Estimates for ideal, clean interfaces

[surrogate r2SCAN+rVV10] Cu (111) deposited on W2B (101) (remark: this method has passed no lab check, and failed one on pairs that react): work of interfacial separation per unit area = 3.93 J m⁻²
[surrogate r2SCAN+rVV10] ε-Ni3N (0001)/pyrite-type PdSb2 (111) interface: interface separation energy = 2.82 J m⁻²
[surrogate r2SCAN+rVV10] tetragonal MnIr (110)/tetragonal Ta2Si (211) interface: interface separation energy = 4.59 J m⁻²
[surrogate r2SCAN+rVV10] hexagonal Pd2Ge (11-21)/rosiaite-type PbSb2O6 (10-11) interface (remark: this method failed a lab check: work of separation): interface separation energy = 1.36 J m⁻²
[surrogate r2SCAN+rVV10] cubic TmAu (110)/rhombohedral Bi (0001) interface: interface separation energy = 1.35 J m⁻²
[surrogate r2SCAN+rVV10] cubic Mg3P2 (110)/cubic PbS (110) interface: interface separation energy = 1.12 J m⁻²
[surrogate r2SCAN+rVV10] B2 PrHg (111)/1T-PtTe2 (0001) interface: interface separation energy = 1.71 J m⁻²
[surrogate r2SCAN+rVV10] hexagonal WB2 (0001)/cubic ZnS (111)A interface (remark: this method failed a lab check: work of separation): interface separation energy = 2.02 J m⁻²
[surrogate r2SCAN+rVV10] Sb (0001) deposited on SrMoO3 (110) (remark: this method has passed no lab check, and failed one on pairs that react): work of interfacial separation per unit area = 0.55 J m⁻²
[surrogate r2SCAN+rVV10] ε-Ni3N (10-11)/antiferroelectric PbZrO3 (001) interface (remark: this method failed a lab check: work of separation): interface separation energy = 2.11 J m⁻²
[surrogate r2SCAN+rVV10] P6/mmm YGa2(11-20) on Cmcm HfGe2(021): interface separation energy = 2.13 J m⁻²
[surrogate r2SCAN+rVV10] Pnma NiGe(011) on Fm-3m LiCl(100) (remark: this method failed a lab check: work of separation): interface separation energy = 0.27 J m⁻²
[surrogate r2SCAN+rVV10] FeB-type ZrGe (010)/β-DyH2 (110) interface: interface separation energy = 2 J m⁻²
[surrogate r2SCAN+rVV10] tetragonal CuGaSe2 (110)/cubic ScAuSn (110) interface: interface separation energy = 1.28 J m⁻²
[surrogate r2SCAN+rVV10] P-3m1 CaCd2Sb2(0001) on P63/mmc SrCuAs(0001): interface separation energy = 1.25 J m⁻²
[surrogate r2SCAN+rVV10] hexagonal BaAgP (0001)/cubic PbSe (111) interface: interface separation energy = 1.67 J m⁻²
[surrogate r2SCAN+rVV10] face-centered cubic Au (111)/tetragonal AlInP2 (100) [zincblende (110)] interface (remark: this method failed a lab check: work of separation): interface separation energy = 1.44 J m⁻²
[surrogate r2SCAN+rVV10] Cu (111) deposited on β-gallia-structured Al2O3 (100) (remark: this method failed a lab check: a work of adhesion's change between two substrates): work of interfacial separation per unit area = 0.54 J m⁻²
[surrogate r2SCAN+rVV10] β-Ta2N (10-10)/cubic AlP (110) interface (remark: this method failed a lab check: work of separation): interface separation energy = 2.39 J m⁻²
[surrogate r2SCAN+rVV10] Cd (0001) deposited on RuSi (110) (remark: this method has passed no lab check, and failed one on pairs that react): work of interfacial separation per unit area = 1.56 J m⁻²
[surrogate r2SCAN+rVV10] cubic ZnTe (100)/tetragonal K2HgO2 (001) interface: interface separation energy = 0.39 J m⁻²
[surrogate r2SCAN+rVV10] Pd (001) deposited on Si2N2O (110) (remark: this method failed its lab check): work of interfacial separation per unit area = 1.99 J m⁻²
[surrogate r2SCAN+rVV10] tetragonal CuInS2 (110)/matlockite-type NdOCl (001) interface: interface separation energy = 0.29 J m⁻²
[surrogate r2SCAN+rVV10] tetragonal Ta2Si (101)/trigonal BaMg2Bi2 (0001) interface (remark: this method failed a lab check: work of separation): interface separation energy = 1.69 J m⁻²
[surrogate r2SCAN+rVV10] Rh (111) deposited on MgO (001) (remark: this method failed a lab check: a work of adhesion's change between two substrates): work of interfacial separation per unit area = 1.07 J m⁻²
[surrogate r2SCAN+rVV10] monoclinic Ba2TiO4 (001)/trigonal Pr2O2S (01-11) interface: interface separation energy = 0.79 J m⁻²
[surrogate r2SCAN+rVV10] CsCl-type VTc (111)/yellow TlI (001) interface (remark: this method failed a lab check: work of separation): interface separation energy = 1.47 J m⁻²
[surrogate r2SCAN+rVV10] tetragonal WSi2 (101)/inverse perovskite Ti3InN (110) interface: interface separation energy = 4.8 J m⁻²
[surrogate r2SCAN+rVV10] Nb (110) deposited on NbSi2 (0001) (remark: this method has passed no lab check, and failed one on pairs that react): work of interfacial separation per unit area = 4.57 J m⁻²
[surrogate r2SCAN+rVV10] orthorhombic Nb2C (100)/high-temperature BaGeO3 (001) interface (remark: this method failed a lab check: work of separation): interface separation energy = 1.41 J m⁻²
[surrogate r2SCAN+rVV10] rhombohedral Ni3S2 (01-12)/monoclinic Ga2O3 (100) interface (remark: this method failed a lab check: work of separation): interface separation energy = 0.92 J m⁻²
[surrogate r2SCAN+rVV10] cubic Ir (111)/hexagonal WB2 (0001) interface: interface separation energy = 6.08 J m⁻²